Estimates, from a fitted model

Columns: ML-estimated nanoindentation hardness [GPa]; ML-estimated melting point [K]
MgMn2B2 | 9.5 1634
TbGa2C2 | 7.5 1820
Ag3BiS3 | 1.04 840
Cu5As | 3.14 1080
FeGe0.75LaSi0.25 | 6.5 1480
Sr0.2Ca0.8B6 | 26.9 2541
YGe3Cu | 3.83 1085
SrFe4Ge2 | 5.7 1344
YZnSn | 3.01 1568
Gd3RuC | 4.48 1476
As2C | 5.3 926
Ni0.01Rh0.99Pt4 | 0.87 1810
ZrMn (P4/nmm, #129) | 4.88 1616
Ta0.84V0.16C | 35.5 3515
Nb2Al0.91Sn0.09C (P63/mmc, #194) | 4.63 2282
DyBPt3 | 5.5 1931
Al6AgO2 | 4.92 1134
Ta0.88W0.12C (Fm-3m) | 18.9 3713
SrInAgO3 | 5.1 1579
Ru5SiSb2 | 8.5 1788
BaLaAgSO2 | 3.65 1653
Hf0.9Nb0.1B2 | 20.1 3489
V3C | 11.9 2189
V3Si2 | 12.9 2232
Ni0.13O1.87B | 10.3 1047
SrErTlS3 | 1.97 1560
TaSi0.0093C0.9207 | 17.1 3961
Ta4MnGaFe3B6 | 17.1 2096
Cu2Zn0.57Co0.43SnS4 (I-4, #82) | 3.07 1161
Sc3C2 | 9.7 2159
Mo5AsC2 | 13.2 2228
Pt1.199Ir0.012Be1.8Ni0.962Rh0.027 | 8.5 1686